Surrogate-model predictions for real and hypothetical materials (not calculations)

compound	symmetry	case	method	remark	result
SrPdAs	P21/c	-	ML-r²SCAN	-	Fermi-level density of states 0.09 per eV per atom
Pt1 Sb1 Si1	Pbca	oxygen substitutional on antimony, at the chemical potential limit most favorable to the defect	ML-r2SCAN with HSE06 band edges	further charges may be stable	formation energy at the VBM for charge state 0 4.3 eV
Ge1 N1 Nb2 Sc2 Sn1	Fdd2	-	ML-r²SCAN	-	stiffness coefficient c13 86 GPa
Ca2 Gd1 O6 Sb1	P1̄	-	ML-r2SCAN shifted to the HSE06 gap	-	refractive index at 589 nm 1.9
As5 Bi2 Cs1 In1	C2/m	-	ML-HSEsol	-	crystal density 6.2 g/cc
Ga3 Pt11 Sc6 Y1	P4/mmm	-	ML-r²SCAN	-	imaginary part of the interband dielectric function at 0.5 eV 80
Ag1 Hf4 Pt1 Sr2	Amm2	-	ML-r²SCAN	-	Poisson ratio 0.28
Bi6 Ga2 Mg3 Ni1 O16	C2	-	ML-r2SCAN+U	-	bulk modulus 83 GPa
interface between rhodium(111) and lanthanum aluminate (101̄0) (rhombohedral perovskite structure)	-	-	ML-r2SCAN+rVV10	-	interfacial distance 1.8 Å
Ba1 Ge3 Hf1 O9	P6̄c2	neutral barium vacancy, Ba-rich growth conditions	ML-r²SCAN	-	E_f (unrelaxed) 12 eV
Pt3 Zn1	Cmmm	-	ML-r²SCAN	-	absorption cross section per unit volume of a small sphere in water from 700 to 1350 nm 3.2 μm²/μm³
Bi14 Mo5 O36	C2	interstitial hydrogen atom	ML-r2SCAN, against HSE06's band edges	-	min(ET − EV, EC − ET) for the deepest defect level 0.8 eV